| formula | space group | system | functional | ionization energy [eV] |
|---|---|---|---|---|
| Ra₂GdPaO₆(111) surface | Fm-3m | - | ML-DFT (r2SCAN) | 3.5 |
| SrBeSe2 | Pnma | (101) surface | ML-r2SCAN+rVV10 | 5.0 |
| CaSO₄(210) surface | Pnma | - | ML-DFT (r2SCAN) | 7.8 |
| NaC₂N₃(010) surface | Cm | - | ML-DFT (r2SCAN) | 6.0 |
| InY₂N₃(111) surface | Cmc2₁ | - | ML-DFT (r2SCAN) | 3.8 |
| Ba2B2O5 | P-1 | (1-11) surface | ML-r2SCAN+U | 4.7 |
| NaFeSe₂(10-14) surface | R-3m | - | ML-DFT (r2SCAN) | 4.9 |
| Si₅O₄N₄(010) surface | Pmc2₁ | - | ML-DFT-PBEsol | 6.9 |